Rough figures, taken from calculations and perturbed at random

Formula	Symmetry	Case	Theory	Remark	Result
α-Al2O3	R-3c	Ga on the Al site next to Si replacing an Al atom	approximate HSE06	-	defect-pair binding energy for Ga_Al(0) + Si_Al(-1) → Ga_Al–Si_Al(-1) 0.58 eV
HfO2	Pca21	substitutional Y on the Hf site directly beside an empty O lattice site	approximate HSE06	-	-1/-3 level below the conduction band minimum 0.73 eV
monoclinic ZrO2	P21/c	Ga_Zr-Si_Zr complex	approximate HSE06	-	binding energy with the Fermi level at mid-gap 0.66 eV
Si3N4	P63/m	interstitial Zr in the +2 charge state, β-phase, unpaired electrons: 2	approximate r2SCAN	-	kinetic barrier to long-range diffusion (along [0 0 1]) 0.55 eV
cubic BN	-	S_N-V_N pair	approximate HSE06	S_N–v_N can rearrange into a lower defect; at or just beyond a band edge in HSE06	transition level above valence band (+3/+2) -0.47 eV
wurtzite AlN	P63mc	Sc_Al substitution next to Si in place of one Al atom	approximate HSE06	-	pair binding energy (Sc_Al(0) + Si_Al(+1) + e⁻ → Sc_Al–Si_Al(0)) 0.91 eV
3C-SiC	-	C on the Si site beside Al at a Si site	approximate HSE06	Al_Si(0) may not be converged	binding energy (positive if they attract) (between neutral defects) 0.16 eV
alpha-quartz SiO2	-	Zr on Si's site next to interstitial O	approximate HSE06	-	fixed-charge binding energy for Zr_Si(0) + O_i(+1) + h⁺ → Zr_Si–O_i(+2) 1.51 eV